# Machine-learning estimates for known or invented materials (not calculations)

According to ML-r2SCAN+U, Cu$_{4}$Tl$_{3}$KO$_{4}$ [No. 8] has a shear modulus μ of 9 GPa. At the ML-HSE06 level, the (01$\bar{1}$5) surface plane of Nb$_{2}$Sr$_{3}$O$_{8}$ [No. 166] (from the bulk band edges) shows an ionization potential of 7.5 eV. At the ML model of a dielectric-dependent hybrid+SOC level, the interface of Bi$_{0.5}$La$_{0.5}$LuO$_{3}$ with YIn$_{0.5}$Sc$_{0.5}$O$_{3}$ (substrate: BaTiO$_{3}$(001)) (remark: this method failed a lab check) shows a conduction band offset E$_{c}$(YSc$_{0.5}$In$_{0.5}$O$_{3}$) − E$_{c}$(La$_{0.5}$Bi$_{0.5}$LuO$_{3}$) of 1.5 eV. At the ML-r2SCAN+rVV10 level, the (0 0 1) surface plane of AlHg$_{2}$AgTe$_{4}$ [No. 121] (from the bulk band edges) shows an ionization potential of 5.1 eV. At the ML-r2SCAN level, the (210) surface of Al2InGa7P10 [F-43m] (from the bulk band edges) shows an ionization potential of 5.4 eV. At the ML-r2SCAN, without spin-orbit coupling, over all directions level, TbBa$_{2}$SbO$_{6}$ [No. 7] shows a m$_{e}$* of 0.5 m0. At the ML-r2SCAN+rVV10 level, Zn$_{2}$CuS$_{2}$I [No. 156] (for T = 300 K) shows a lattice contribution to thermal conductivity in the isotopically pure limit of 6 W/(m·K). According to ML-r2SCAN+rVV10, Sr$_{3}$P$_{2}$O$_{8}$(0001) [R$\bar{3}$m] grown on RbO(011) [Immm], fit 2 (remark: this method failed a lab check) has a work of interfacial separation of 0.7 J/m².